Approximate values from a learned model for materials that may not exist:

## junction between MgSe and AlP, (001) orientation, at the in-plane lattice constant of AlAs
ML-HSE06 + SOC results
remark: this method failed a lab check
valence band step from the second layer to the first layer: -1.01 eV

## HfV₆Cr₂ (#12)
ML-DFT-r2SCAN results
estimated bandgap: 0.00 eV

## Fd-3m Ti2C(100) on Fm-3m HfO2(111)
ML-r2SCAN+rVV10 results
remark: this method failed a lab check
work of separation W_sep: 2.10 J m-2

## AcZn₃Ga₂As₃O₃ (#186)
ML-DFT-r2SCAN results
static k value: 15.1

## KAgBiCl₆ (#227)
ML-DFT-HSE06 results
estimated bandgap: 0.25 eV

## SrLu2(SeO3)4 (P-1), O vacancy
ML-r2SCAN with HSE06 band edges results
remark: further charges may be stable
charge-state transition level (0/+1) referenced to the VBM: 2.35 eV

## In0.5Al0.0625Ga0.4375As/Cd0.4375Mg0.5625Se on InP(001)
ML-HSE06 + SOC results
remark: this method failed a lab check
valence band step from the second layer to the first layer: 1.26 eV

## junction between GaAs₀.₆₈₇₅P₀.₃₁₂₅ and Si₀.₂₁₈₇₅Ge₀.₇₈₁₂₅, (001) orientation, at the in-plane lattice constant of Si
ML-HSE06 + SOC results
remark: this method failed a lab check
valence band step from the second layer to the first layer: -0.51 eV

## GeSi₄ (#88), V_Si× center, in the silicon-rich limit
ML-DFT-r2SCAN results
formation energy: 3.67 eV

## ZrRhGa₅ (#99)
ML-DFT-HSE06 results
estimated bandgap: 0.00 eV

## SrAl₂B₃Pd₅ (101) surface (#139)
ML-DFT-r2SCAN results
work function φ: 3.26 eV

## I4₁/a SrWO₄(101)/I4̄ Ti₃Ge(110) interface, coincidence cell 4
ML-r2SCAN+rVV10 results
remark: this method failed a lab check
work of separation W_sep: 1.53 J m-2

## Cs₃MoSe₃ (#12), Cs_Mo center, at the allowed chemical potentials that minimize its formation energy
ML-r2SCAN+rVV10 with HSE06 band edges results
remark: further charges may be stable
formation energy with the Fermi level at midgap: 2.31 eV

## Ca₃Pd₃Ag (#63)
ML-DFT-r2SCAN results
formation energy from the elements: -0.60 eV atom⁻¹

## VSi₁₉CN₂₉H₁₀ (101) surface (#1), from the bulk band edges
ML-DFT-HSE06 results
valence band maximum below the vacuum level: 6.04 eV

## non-crystalline Al₃₅.₃Zr₈.₃O₃₀.₅N₂₆
ML-r2SCAN with HSE06's shift results
remark: a learned potential made the glass; this method failed a lab check
estimated Tauc optical gap: 3.87 eV